Estimates for ideal, clean interfaces

When I4/mmm TaNi2(110) on Pnma ZrPtGe(001) is calculated with estimated r2SCAN+rVV10, the interface separation energy is 4 J/m2.

We ran estimated r2SCAN+rVV10 on OsAl<sub>2</sub>(001) [I4/mmm] on a Gd<sub>2</sub>Ti<sub>2</sub>O<sub>7</sub>(100) [Fd-3m] substrate and found that its interface separation energy is 1.7 J/m2.

We ran estimated r2SCAN+rVV10 on ThNi<sub>2</sub>(0001) [P6/mmm] on a Xe(110) [Fm-3m] substrate (remark: this method failed a lab check: work of separation) and found that its interface separation energy is 0.3 J/m2.

We ran estimated r2SCAN+rVV10 on Fm-3m LiI(100) on P63mc AlN(10-10) and found that its interface separation energy is 0.8 J/m2.

We ran estimated r2SCAN+rVV10 on Mg<sub>2</sub>V<sub>2</sub>O<sub>7</sub>(010) [P-1] on a LaAlO<sub>3</sub>(10-14) [R-3c] substrate and found that its interface separation energy is 1.4 J/m2.

We ran estimated r2SCAN+rVV10 on MoB<sub>2</sub>(01−12) covered by Rh(111) (remark: this method has passed no lab check, and failed one on pairs that react) and found that its work of interfacial separation per unit area is 4.3 J/m2.

We ran estimated r2SCAN+rVV10 on I-43m Pd16S7(110) on Pnma Rb2ZnCl4(010) (remark: this method failed a lab check: work of separation) and found that its interface separation energy is 0.6 J/m2.

We ran estimated r2SCAN+rVV10 on Ge<sub>2</sub>Sb<sub>2</sub>Te<sub>5</sub>(0001) [P-3m1] on a SrIn<sub>2</sub>P<sub>2</sub>(0001) [P6<sub>3</sub>/mmc] substrate and found that its interface separation energy is 1.1 J/m2.

We ran estimated r2SCAN+rVV10 on P6/mmm TiB2(10-11) on C2/m Ga2O3(100) (remark: this method failed a lab check: work of separation) and found that its interface separation energy is 1.1 J/m2.

We ran estimated r2SCAN+rVV10 on TiSe<sub>2</sub>(0001) [P-3m1] on a GdGaO<sub>3</sub>(100) [Pnma] substrate (remark: this method failed a lab check: work of separation) and found that its interface separation energy is 0.5 J/m2.

We ran estimated r2SCAN+rVV10 on V<sub>2</sub>AlC(10-10) [P6<sub>3</sub>/mmc] on a PtSi(101) [Pnma] substrate and found that its interface separation energy is 2.2 J/m2.

We ran estimated r2SCAN+rVV10 on NiAl(110) on Al-ended Ti2AlN(0001) (211 MAX structure) (remark: this method has passed no lab check, and failed one on pairs that react) and found that its work of interfacial separation per unit area is 3 J/m2.

We ran estimated r2SCAN+rVV10 on Cmcm HfGe2(010) on I4/mmm La2BiO2(103) and found that its interface separation energy is 1.5 J/m2.

We ran estimated r2SCAN+rVV10 on LaRh<sub>2</sub>(111) [Fd-3m] on a ZrW<sub>2</sub>(111) [Fd-3m] substrate and found that its interface separation energy is 4.9 J/m2.

We ran estimated r2SCAN+rVV10 on Mg(10-11) [P6<sub>3</sub>/mmc] on a Hf<sub>3</sub>Si<sub>2</sub>(110) [P4/mbm] substrate and found that its interface separation energy is 2.6 J/m2.

When P4/mmm CoPt(101) on P-1 Ca2V2O7(100) is calculated with estimated r2SCAN+rVV10 (remark: this method failed a lab check: work of separation), the interface separation energy is 1.1 J/m2.